Estimated by a model fitted to DFT

Within ML-estimated r2SCAN+rVV10, Fm-3m NiSi2 (110) on Pm-3m NbIr3 (111) is found to have a work of separation of 4.33 J/m². Within ML-estimated r2SCAN+rVV10, Fd-3m LuIr2 (111) on P63/mmc Ti (0001) is found to have a work of separation of 6.16 J/m². Pnma TiB(101) on Pmn21 Cu2MgSiS4(010) was studied in ML-estimated r2SCAN+rVV10 (remark: this method failed a lab check: work of separation), where its work of separation equals 2.18 J/m². a Pb (111) coating on NaTaO3 (001) was studied in ML-estimated r2SCAN+rVV10 (remark: this method failed a lab check: a work of adhesion's change between two substrates), where its work of separation equals 0.37 J/m². Fm-3m Cu (110) on Pnma Ir2Si (010) was studied in ML-estimated r2SCAN+rVV10, where its work of separation equals 3.62 J/m². Within ML-estimated r2SCAN+rVV10, P63/mmc Be (0001) on Pm-3m ScPt3 (110) is found to have a work of separation of 4.52 J/m². Within ML-estimated r2SCAN+rVV10, P63/mmc Zr2N2S (0001) on P-3m1 Ag2BaS2 (0001) is found to have a work of separation of 0.81 J/m². Pm-3m TmMg (100) on P63/mmc CuAlO2 (10-10) was studied in ML-estimated r2SCAN+rVV10 (remark: this method failed a lab check: work of separation), where its work of separation equals 2.19 J/m².